Output of a DFT surrogate:

At the ML-r²SCAN level, amorphous In51Sn31Zr18 oxide (remark: a learned potential made the glass) shows a static dielectric constant of 16.9.
At the ML-r²SCAN level, Ba₆SrCa₂Mo₃S₁₂O₆ (space group P1̄) shows a hole mass of 3.7 m_e.
At the ML-r²SCAN level, a largely disordered La₃Cr/a-Al₂O₃ stack, with 4.5 interfacial O atoms per nm² (remark: a learned potential made the glass) shows a unrelaxed work of separation of 3.28 J/m².
At the ML-r2SCAN+rVV10 level, Cu₃VSe₄ (110) (P4̄3m) with a HfN (100) (Fm3̄m) overlayer, fit 2 (remark: this method failed a lab check) shows a work of separation of 1.41 J/m².
According to ML-r2SCAN+rVV10 with HSE06 band edges, selenium-site iodine in BaSe₂ (barium diselenide) (space group C2/c) (under the most favorable growth conditions for the defect) (remark: further charges may be stable) has a formation energy with Fermi level in mid gap of 1.18 eV.
According to ML-r²SCAN, the ZrMo₂/InGaAs₂ (110) metal-semiconductor junction has an interface energy of 0.16 J/m².
At the ML-r2SCAN, quasi-harmonic to first order level, Hf₈Ga₄Te₆PdC₂ (space group P3̄m1) shows a mean linear thermal expansion at 300 K by r2SCAN of 10.7 10⁻⁶/K.
At the ML-r2SCAN+rVV10 level, Se₇₅Ge₁₉Si₆ glass (remark: a learned potential made the glass) shows a density of 3.97 g/cm³.
At the ML-r²SCAN level, ZrSn (space group Pnma) shows a bulk modulus of 103 GPa.
At the ML-HSE level, the (100) face of HfO₂ (hafnium(IV) oxide) (space group Pa3̄) (from the bulk band edges) shows an ionization potential of 8.40 eV.
According to ML-HSE, sulfur-site fluorine in Nb₃Sb₂S₅ (space group I4̄3m) (remark: further charges may be stable) has a transition level above valence band (+1/0) of 0.86 eV.
According to ML-r2SCAN+rVV10, the MgSnAsP(110) surface (space group I2₁2₁2₁) has a surface energy of 0.84 J/m².